Calculated results with some random noise added

h-boron nitride, substitutional carbon on the nitrogen site paired with substitutional oxygen on the nitrogen site
functional: approximate HSE06
donor ionization energy (+1/0): 4.4 eV

hexagonal lanthanum(III) oxide [P$\bar{3}$m1, no. 164], lanthanum vacancy paired with an oxygen vacancy
functional: approximate HSE06
remark: the host may rearrange around v_La–v_O(+1)
trap level E$_{t}$ − E$_{v}$ (+1/-1): 1.58 eV

beta-gallia, substitutional carbon on the oxygen site paired with substitutional hafnium on the gallium site
functional: approximate HSE06
pair binding energy (neutral pair from neutral constituents, > 0 is attractive): 0.78 eV

HfO$_{2}$ (hafnium dioxide) [Pca2$_{1}$, no. 29], substitutional strontium on the hafnium site paired with an oxygen vacancy
functional: approximate HSE06
pair binding energy (Fermi energy at the conduction band edge, > 0 is attractive): 0.18 eV

c-elemental silicon, sulfur substitutional paired with a chlorine interstitial defect
functional: approximate HSE06
pair binding energy (($\mathrm{S_{Si}}$–$\mathrm{Cl_{i}}$)$^{•}$ formed from $\mathrm{S_{Si}}^{×}$ + $\mathrm{Cl_{i}}^{•}$, > 0 is attractive): 1.76 eV

wurtzite gallium(III) nitride [P6$_{3}$mc, no. 186], substitutional carbon on the nitrogen site paired with substitutional fluorine on the nitrogen site
functional: approximate HSE06
pair binding energy (($\mathrm{C_{N}}$–$\mathrm{F_{N}}$)$^{••}$ formed from $\mathrm{C_{N}}^{×}$ + $\mathrm{F_{N}}^{••}$, > 0 is attractive): 0.37 eV

zinc-blende SiGe, substitutional phosphorus on the silicon site paired with substitutional phosphorus on the silicon site, chemically ordered alloy
functional: approximate HSE06
remark: P_Si–P_Si can rearrange into a lower defect; P_Si(+1) can rearrange into a lower defect
pair binding energy (($\mathrm{P_{Si}}$–$\mathrm{P_{Si}}$)$^{•}$ formed from $\mathrm{P_{Si}}^{•}$ + $\mathrm{P_{Si}}^{•}$ + e⁻, > 0 is attractive): -0.08 eV

Au [Fm-3m], W migration by the vacancy mechanism, fcc, on Au's site, paired with a vacancy of Au
functional: approximate r2SCAN
E$_{m}$ (3D): 0.81 eV

GaSb (gallium(III) antimonide) [F$\bar{4}$3m, no. 216], nitrogen interstitial migration, zinc-blende, q=0, unpaired electrons: 1
functional: approximate r2SCAN
remark: The search reached its limit of time before it had tried every likely hop, so a lower path is likelier than usual; The final single points moved r2SCAN's barrier by +0.23 eV, so it depends on the k-points, or on which electronic state a run finds
E$_{m}$ (3D): 1.21 eV

alpha-aluminium oxide, substitutional zirconium on the aluminum site paired with a hydrogen interstitial defect
functional: approximate HSE06
pair binding energy (($\mathrm{Zr_{Al}}$–$\mathrm{H_{i}}$)$^{×}$ formed from $\mathrm{Zr_{Al}}^{•}$ + $\mathrm{H_{i}}$′, > 0 is attractive): 2.39 eV

4H-carborundum [P6$_{3}$mc, no. 186], substitutional beryllium on the silicon site paired with substitutional nitrogen on the carbon site
functional: approximate HSE06
pair binding energy (($\mathrm{Be_{Si}}$–$\mathrm{N_{C}}$)′ formed from $\mathrm{Be_{Si}}$′′ + $\mathrm{N_{C}}^{•}$, > 0 is attractive): 2.03 eV

GeO$_{2}$ (germanium oxide) [P3$_{1}$21, no. 152], chlorine interstitial migration, α-quartz, q=-1
functional: approximate r2SCAN
migration energy along [0 0 1]: 0.21 eV